All results below come from a machine-learned surrogate that estimates what the named method would give; none is a calculation or measurement. Some random noise has been added.

The pair binding energy (neutral charge states, negative if unbound) for substitutional S on the O site with Ag occupying one Zr site as its nearest neighbour in monoclinic ZrO2, according to ML-HSE06, is 1.72 eV.
Within ML-HSE06, the complex binding energy (sum of the two neutral formation energies minus that of the neutral pair) for Zr substituting for Ga paired with the As monovacancy at nearest-neighbour distance in In0.5Ga0.5As, with In and Ga in alternate (001) planes (the real alloy is mostly random) comes to about 0.5 eV.
The ML-HSE06 complex binding energy (sum of the two neutral formation energies minus that of the neutral pair) for an extra B atom between lattice sites immediately neighbouring S at a site normally held by P in GaP is 0.7 eV.
For one H atom in place of a host C atom paired with Cd on the Si sublattice at nearest-neighbour distance in 4H-SiC, the neutral-pair binding energy expected from ML-HSE06 is about 2.7 eV.
The ML-HSE06 result for the binding energy (separated minus paired, all defects neutral) of the nearest-neighbour configuration of a single F atom replacing C and Pt at a site normally held by Si in SiC (P63mc) is about 4.4 eV.
What does ML-HSE06 give for the pair dissociation energy (energy needed to split the neutral pair into isolated neutral defects) of one Cu atom in an interstitial position and interstitial Na on neighbouring sites in BAs? about 1.3 eV.
System: Cu occupying one Y site with the Zr-on-Y substitution as its nearest neighbour in bixbyite Y2O3; functional: ML-HSE06; binding energy (energy released when two neutral defects form a neutral pair): 4.5 eV.
Our ML-HSE06 estimate of the defect binding energy (pair and separate parts all uncharged, positive means bound) for GaAs (F-43m) with the Ni-on-Ga substitution sitting right next to Se on the As sublattice is 0.31 eV.
[ML-HSE06] The pair binding energy for the nearest-neighbour pair of a single Nb interstitial and Hf substituting for Cd in zinc-blende CdTe (remark: all defects neutral) is 1.8 eV.
ML-HSE06 predicts the defect-pair binding energy for a complex of a single O vacancy and the Ti_Ga substitutional defect at nearest-neighbour separation in β-Ga2O3 (remark: all defects neutral) to be -0.74 eV.
